Machine-learning estimates, not calculations

P63/mmc Mo2GaC(0001) on P-6m2 TaN(10-10) by ML-r²SCAN+rVV10 -> work of interfacial separation 3.8 J/m^2
Pm-3m TmIn3(111) on R-3m B13C2(0001) by ML-r²SCAN+rVV10 -> work of interfacial separation 2.7 J/m^2
Cmcm CaAg(001) on P4mm BaTiO3(110) by ML-r²SCAN+rVV10 (remark: this method failed a lab check: work of separation) -> work of interfacial separation 1.56 J/m^2
La₂O₂S(0001) covered by Li₃P(0001) by ML-r²SCAN+rVV10 -> work of interfacial separation 1.36 J/m^2
Sb₂Se₃(100) covered by NbAu₂(112̄0) by ML-r²SCAN+rVV10 (remark: this method failed a lab check: work of separation) -> work of interfacial separation 1.68 J/m^2
Ga₃PO₇(112̄0) covered by MnAl(001) by ML-r²SCAN+rVV10 (remark: this method failed a lab check: work of separation) -> work of interfacial separation 2.82 J/m^2
BiOBr(001) covered by ZrTe(101̄0) by ML-r²SCAN+rVV10 (remark: this method failed a lab check: work of separation) -> work of interfacial separation 0.32 J/m^2
YbHg(110) covered by YH₂(111) by ML-r²SCAN+rVV10 -> work of interfacial separation 1.51 J/m^2
TiAl(101)–CaO(110) interface by ML-r²SCAN+rVV10 (remark: this method failed a lab check: a work of adhesion's change between two substrates) -> work of separation (WoS) 2.26 J/m^2
I4/mcm Ta2Ni(110) on Fm-3m PbF2(111) by ML-r²SCAN+rVV10 (remark: this method failed a lab check: work of separation) -> work of interfacial separation 2.41 J/m^2
ErMg(111) covered by ZrB₂(101̄1) by ML-r²SCAN+rVV10 -> work of interfacial separation 3.01 J/m^2
PrHg(110) covered by ThRh₃(100) by ML-r²SCAN+rVV10 -> work of interfacial separation 3.69 J/m^2
BaZrO₃(110) covered by PdCu₃(110) by ML-r²SCAN+rVV10 (remark: this method failed a lab check: work of separation) -> work of interfacial separation 1.27 J/m^2
Ti₅Si₃(101̄1) covered by TaB(010) by ML-r²SCAN+rVV10 -> work of interfacial separation 5.13 J/m^2
NiSi(001) covered by Cr₃C(010) by ML-r²SCAN+rVV10 -> work of interfacial separation 5 J/m^2
P63/m Ti3Se4(10-10) on Fm-3m Au(111) by ML-r²SCAN+rVV10 -> work of interfacial separation 1.47 J/m^2
Ir(001) on Hf-ended SrHfO3(101) (orthorhombic perovskite structure) by ML-r²SCAN+rVV10 (remark: this method failed a lab check: a work of adhesion's change between two substrates) -> work of separation (WoS) 1.93 J/m^2
ThO₂(111) covered by ScTe(101̄0) by ML-r²SCAN+rVV10 (remark: this method failed a lab check: work of separation) -> work of interfacial separation 0.58 J/m^2
RbDyO₂(101̄4) covered by Bi₂Ru₂O₇(100) by ML-r²SCAN+rVV10 (remark: this method failed a lab check: work of separation) -> work of interfacial separation 1.29 J/m^2
HfN(100) covered by Ag₃Sn(001) by ML-r²SCAN+rVV10 -> work of interfacial separation 1.73 J/m^2
Cu₆Sn₅(110) covered by CoSn(101̄0) by ML-r²SCAN+rVV10 -> work of interfacial separation 2.76 J/m^2
SmSF(001) covered by cubic TaN(100) by ML-r²SCAN+rVV10 (remark: this method failed a lab check: work of separation) -> work of interfacial separation 1.37 J/m^2
RuS₂(100) covered by PrCd(100) by ML-r²SCAN+rVV10 (remark: this method failed a lab check: work of separation) -> work of interfacial separation 3.55 J/m^2
Pm-3m LiTl(110) on Pbcn CaB2O4(001) by ML-r²SCAN+rVV10 (remark: this method failed a lab check: work of separation) -> work of interfacial separation 0.54 J/m^2
Sr₃V₂O₈(0001) covered by Nb₂O₅(100) by ML-r²SCAN+rVV10 -> work of interfacial separation 0.95 J/m^2
K₂S(111) covered by NbSi₂(101̄1) by ML-r²SCAN+rVV10 (remark: this method failed a lab check: work of separation) -> work of interfacial separation 0.58 J/m^2
RbLuSe₂(0001) covered by PdSi(011) by ML-r²SCAN+rVV10 (remark: this method failed a lab check: work of separation) -> work of interfacial separation 0.42 J/m^2
Pmmn Cu3Sn(021) on Fm-3m Ag(110) by ML-r²SCAN+rVV10 -> work of interfacial separation 1.96 J/m^2
Er₂O₂Se(0001) covered by Sn(101) by ML-r²SCAN+rVV10 (remark: this method failed a lab check: work of separation) -> work of interfacial separation 0.73 J/m^2
Pb(111)–Nb₂O₅(111) interface by ML-r²SCAN+rVV10 (remark: this method failed a lab check: a work of adhesion's change between two substrates) -> work of separation (WoS) 0.43 J/m^2
Pb(111) on IrO2(100) (rutile structure) by ML-r²SCAN+rVV10 (remark: this method has passed no lab check, and failed one on pairs that react) -> work of separation (WoS) 1.81 J/m^2
Cu₂ZnGeS₄(110) covered by MgAg(110) by ML-r²SCAN+rVV10 (remark: this method failed a lab check: work of separation) -> work of interfacial separation 0.9 J/m^2